# Neural-network predictions for possibly hypothetical materials

Pd₃Sn/AlGaN₂(0001) Schottky contact | ML-r2SCAN with HSE06 band edges (remark: this method failed a lab check) | Ec − EF at the interface 1.90 eV
Co₂Si/Si(110) Schottky contact, with Mg segregated at the interface | ML-r2SCAN with HSE06 band edges (remark: this method failed a lab check) | Ec − EF at the interface 0.44 eV